Surrogate-model predictions

| formula | theory | remark | work of separation [J/m²] |
|---|---|---|---|
| titanium disilicide (001) (Cmcm) deposited on manganese dioxide (110) (P42/mnm) | ML-estimated r2SCAN+rVV10 | this method failed a lab check: work of separation | 2.52 |
| palladium(100) (Fm-3m) deposited on ruthenium ditelluride (100) (Pa-3) | ML-estimated r2SCAN+rVV10 | this method failed a lab check: work of separation | 2.45 |
| Fm-3m Rb2O(111) on Fm-3m Cs2SnCl6(111) | ML-estimated r2SCAN+rVV10 | - | 0.43 |
| titanium silicon carbide (0001) (P63/mmc) deposited on magnesium diboride (0001) (P6/mmm) | ML-estimated r2SCAN+rVV10 | - | 8.19 |
| Pm-3m YbPd(110) on I-42d CuGaSe2(110) | ML-estimated r2SCAN+rVV10 | this method failed a lab check: work of separation | 1.62 |
| Ga2AsP(001) (P-4m2) [zincblende (100)] deposited on CZTSe(001) (I-4) | ML-estimated r2SCAN+rVV10 | - | 1.53 |
| MgPd(100) (Pm-3m) deposited on platinum manganese (001) (P4/mmm) | ML-estimated r2SCAN+rVV10 | - | 3.29 |
| calcium(001)/Mo-ended trimolybdenum silicide (001) (A15 type) stack | ML-estimated r2SCAN+rVV10 | this method has passed no lab check, and failed one on pairs that react | 2.08 |
| holmium monosulfide (100) (Fm-3m) deposited on Ca4Bi2O(001) (I4/mmm) | ML-estimated r2SCAN+rVV10 | this method failed a lab check: work of separation | 0.65 |
| thorium monotelluride (110) (Pm-3m) deposited on Ti5Se4(100) (I4/m) | ML-estimated r2SCAN+rVV10 | - | 0.9 |
| titanium aluminum carbide 312 (0001) (P63/mmc) deposited on silver selenate (001) (Fddd) | ML-estimated r2SCAN+rVV10 | this method failed a lab check: work of separation | 5.9 |
| Pnnm CaCl2(010) on P4mm BaTiO3(100) | ML-estimated r2SCAN+rVV10 | - | 1.05 |
| platinum diselenide (0001) (P-3m1) deposited on CaIr2P2(0001) (P3221) | ML-estimated r2SCAN+rVV10 | this method failed a lab check: work of separation | 1.11 |
| Im-3m Nb(110) on Fm-3m TbAs(100) | ML-estimated r2SCAN+rVV10 | - | 2.45 |
| tungsten carbide (10-10) (P-6m2) deposited on tungsten disilicide (101) (I4/mmm) | ML-estimated r2SCAN+rVV10 | - | 3.91 |
| cadmium(0001)/B-ended ditungsten boride (001) (CuAl2 type) stack | ML-estimated r2SCAN+rVV10 | this method has passed no lab check, and failed one on pairs that react | 1.73 |